Predictions of a model fitted to DFT for possibly hypothetical materials (not calculations):

Compound, Space group, Case, Method, Remark, Result
Ge3As2Te6, No. 8, T/K = 300, ML-DFT-r2SCAN, -, monoisotopic lattice thermal conductivity 1.1 W/m-K
glaserite K3NaS2O8, -, -, ML-DFT-r2SCAN, -, effective mass of a hole (m*_h) 8 m_e
Ge(110) [Fd-3m] on a K2PdCl6(110) [Fm-3m] substrate, -, -, ML-r2SCAN+rVV10 with HSE06 band edges, -, valence-band offset (film minus the substrate) 1.9 eV
MoCo2Si, No. 225, -, "ML-r2SCAN, quasi-harmonic to first order", -, r²SCAN orientation-averaged coefficient of linear thermal expansion at 300 K 8 10⁻⁶/K
MoSe2(0001) [P63/mmc] deposited on MoTe2(0001) [P63/mmc], -, -, ML-r2SCAN+rVV10, this method failed a lab check, W_sep 0.3 J/m²
Ir6PtMn, No. 123, (111)-oriented surface, ML-DFT-r2SCAN, -, γ_surf 2.6 J/m²
Th2Ni2In, Pbam, (100) surface, ML-DFT-r2SCAN, -, vacuum work function 3.4 eV
W2Zr, No. 227, "neutral missing Zr atom (v(Zr)), Zr-rich limit", ML-DFT-r2SCAN, -, defect formation enthalpy ΔH_f 5.2 eV
Ta3V on amorphous HfO2, -, -, ML-DFT-r2SCAN, a learned potential made the glass, unrelaxed W_sep 3.5 J/m²
K(110)/NaTaO3(001) interface, -, -, ML-r2SCAN+rVV10, this method failed a lab check, W_sep 0.7 J/m²
BeTe(001) with a Mo2N overlayer, -, -, ML-r2SCAN with HSE06 band edges, this method failed a lab check, n-type Schottky barrier 2.1 eV
SnGe2N4, No. 148, -, ML-DFT-HSE06, -, predicted band-gap energy 2.9 eV
Cd2CoAg, No. 63, (010)-oriented surface, ML-DFT-r2SCAN, -, γ_surf 0.8 J/m²
U3As8Ir12, Aea2, (100) surface, ML-r2SCAN+rVV10, -, γ_surf 1.5 J/m²
"I-42d AgInSe2(110) on F-43m InP(100), fit 4", -, -, ML-r2SCAN+rVV10 with HSE06 band edges, -, valence-band offset (film minus the substrate) 0.1 eV
Zn11AuBa, No. 12, -, ML-DFT-r2SCAN, -, ω_p 5.3 eV
MgSiP2, No. 122, Mg-site Cu (Cu(Mg)), ML-r2SCAN+rVV10 with HSE06 band edges, further charges may be stable, (+1/0) CTL above the VBM 0.2 eV
amorphous Zn44Sn32In24 oxide, -, -, ML-DFT-r2SCAN, a learned potential made the glass, ε_s 15
ThRaO3, No. 2, -, ML-DFT-r2SCAN, -, shear modulus 35 GPa
P4/mbm Mo3B2(110) on Fm-3m Cu(111), -, -, ML-r2SCAN+rVV10, this method failed a lab check, W_sep 4.0 J/m²
BeSi8Ni3C8, No. 160, (11-20)-oriented surface, ML-RPBE, -, S adsorption energy (RPBE) -1.4 eV
AlFe3C, No. 221, -, ML-DFT-r2SCAN, without LO-TO splitting, highest phonon wavenumber at q = 0 (without LO–TO splitting) 693 cm^-1
FeNi2Ir, P4/mmm, (101) surface, ML-DFT-r2SCAN, -, γ_surf 2.6 J/m²
Cu9Te4Ru3S8, No. 198, -, ML-DFT-HSE06, -, predicted band-gap energy 0.0 eV